amorphous Si21.4La12.3Ba2.5O63.8; ML-r2SCAN+rVV10 (remark: a learned potential made the glass); Young's modulus (Y) 70 GPa
BaS (Fm-3m), (211) facet, from the bulk band edges; ML-r2SCAN+rVV10; VBM depth below vacuum 4.58 eV
lanthanum scandate/barium stannate heterostructure, strained to YInO3 (001); an ML model of a dielectric-dependent hybrid + spin-orbit coupling (remark: this method failed a lab check); conduction band offset (second layer relative to the first layer) -3.32 eV
tantalum nitride (10−10) (tungsten carbide structure)/platinum(111) interface; ML-r2SCAN+rVV10 (remark: this method failed a lab check); reversible work per unit area to separate the interface into two free surfaces 2.46 J m⁻²
amorphous Si62Mg34B4 oxynitride with 25% N; ML-r2SCAN+rVV10 (remark: a learned potential made the glass); formation energy per atom (E_form) -2.45 eV per atom
BL Ta3SiTe6; ML-r2SCAN+rVV10 (remark: this method failed a lab check); energy per unit area required to separate the layers 0.362 J m⁻²
CrPd12Al3 (P4/mmm); ML-r2SCAN, from the Fermi surface; ⟨ħω_p⟩ 3.28 eV
amorphous Si18.9Y9.1Sr4.7Ti3.6O63.6; ML-hybrid DFT (HSE06) (remark: a learned potential made the glass); estimated bandgap with tail states 4.79 eV
WSSe monolayer (Se side down)/iridium ditelluride interface; ML-r2SCAN+rVV10 with HSE06 band edges (remark: this method failed a lab check); Schottky barrier height for electrons 1.45 eV
BaSn2O4 (Imma), (011) surface, from the bulk band edges; ML-DFT (r2SCAN); VBM depth below vacuum 3.17 eV
BaBi2B4O10 (P21/c), Zr replacing Bi; ML-DD-RSH-CAM (remark: further charges may be stable); (+/0) donor level above the valence band 4.46 eV
BaMn2Sb2 (I4/mmm), Sb-on-Ba antisite defect; ML-hybrid DFT (HSE06) (remark: further charges may be stable); (+/0) donor level above the valence band 0.38 eV
aluminum fluoride (11−20) (rhombohedral trifluoride type)/ruthenium(0001) interface; ML-r2SCAN+rVV10 with HSE06 band edges; Schottky barrier height for electrons 2.28 eV
HfMn2Co4Sb4 (P4/mmm); ML-DFT (r2SCAN); bulk modulus 103 GPa
Mn2FeReO6 (P21/c); ML-r2SCAN+U (remark: without LO-TO splitting); highest phonon wavenumber at q = 0 (without LO–TO splitting) 750 1/cm
Ba3ZnGe2O8 (P-3m1), at 300 K; ML-DFT (r2SCAN); phonon thermal conductivity of the isotopically pure crystal 1.38 W m⁻¹ K⁻¹
amorphous titanium-selenium-sulfur (39 at.% Ti, 34 at.% Se and 27 at.% S); ML-r2SCAN+rVV10 (remark: a learned potential made the glass); mass density (ρ) 4.07 g/cm³
potassium niobate/Ba0.5Pb0.5TiO3 heterostructure, strained to Ba0.5Sr0.5Zr0.75Sn0.25O3 (001); an ML model of a dielectric-dependent hybrid + spin-orbit coupling (remark: this method failed a lab check); conduction band offset (second layer relative to the first layer) 0.28 eV
Cu2ZnGeTe4 (Pc); ML-r2SCAN+rVV10; isotope-pure κ_ph at T = 300 K, averaged over directions (BTE, r2SCAN) 7.9 W m⁻¹ K⁻¹
SbAs3S9 (C2221); ML-hybrid DFT (HSE06); estimated bandgap energy 2.35 eV
Zn3In2S6 (C2); ML-r2SCAN+rVV10; bulk modulus 52 GPa
BaAg2Ga5 (Immm), (101) facet; ML-DFT (r2SCAN); work function φ 3.15 eV
baghdadite (Ca3ZrSi2O9), Ho replacing Ca, growth conditions giving the lowest defect formation energy; ML-r2SCAN with HSE06 band edges (remark: further charges may be stable); formation energy ΔE_f with the Fermi level at the center of the bandgap -0.94 eV
V7Zn3CrIn4 (P-1); ML-DFT (r2SCAN); shear modulus 51 GPa
Ge (I41/amd), dilute Bi solute; ML-DFT (r2SCAN); heat of solution ΔH_sol from the pure element 1.21 eV
β-Al1.5In0.5O3/β-Al0.75In0.25GaO3 on β-Al0.75In0.5Ga0.75O3(−201); an ML model of a dielectric-dependent hybrid + spin-orbit coupling (remark: this method failed a lab check); conduction band offset (second layer relative to the first layer) -0.52 eV
K3Ac3ZrS8 (R-3m); ML-hybrid DFT (HSE06); estimated bandgap energy 3.20 eV
InGaP (In fraction 0.4375)/In0.375Al0.3125Ga0.3125P heterostructure, strained to AlAs (001); ML-HSE06 + spin-orbit coupling (remark: this method failed a lab check); valence band offset (first layer relative to the second layer) 0.15 eV
Ca5Zn6 (Cmmm); ML-DFT (r2SCAN); bulk modulus 35.7 GPa
Hf (P63/mmc), dilute Bi impurity; ML-DFT (r2SCAN); heat of solution ΔH_sol from the pure element -0.21 eV
ZrO2 (Pbca), Ti replacing Zr; ML-r2SCAN with HSE06 band edges (remark: further charges may be stable); (+/0) donor level above the valence band 0.66 eV
Zr-ended strontium zirconate (010) (orthorhombic perovskite type)/cobalt aluminide (110) interface; ML-r2SCAN+rVV10 (remark: this method failed a lab check); reversible work per unit area to separate the interface into two free surfaces 1.37 J m⁻²